Estimates, from a fitted model

# ML-estimated band gap energy [eV]; ML-estimated static dielectric constant ε_s
Ga$_{0.1}$Te$_2$TlIn$_{0.9}$: 0.79 28.0
Yb$_2$Ba$_3$Br$_2$O$_5$: 3.5 15.4
Ta$_2$HgS$_6$: 1.0 38.4
YBrO: 5.8 12.2
MgAgSbO$_3$: 2.9 10.6
Ba$_{0.06}$Sr$_{1.94}$NbInO$_6$ [P2$_1$/c]: 3.5 25.1
AgHoTe$_2$: 1.2 16.7
Mg$_{0.9}$Sn$_{0.1}$O: 5.9 13.5